These calculated values have been blurred a little, so none is exact

HfO2 in Pca21, Sc on Hf's site next to Si on Hf's site
functional: approximate HSE06
binding energy (positive if they attract) (Sc_Hf(-1) + Si_Hf(+1) → Sc_Hf–Si_Hf(0)): 0.47 eV

GaN, vacancy–phosphorus defect pair (VN–PN)
functional: approximate HSE06
binding energy (positive if they attract) (Fermi level at mid-gap): 0.74 eV

α-Al2O3 in R-3c, F on O's site next to N on O's site
functional: approximate HSE06
remark: F_O–N_O(+4) may not be converged; the host may rearrange around F_O–N_O(+4)
binding energy (positive if they attract) (F_O(+1) + N_O(+3) → F_O–N_O(+4)): -1.03 eV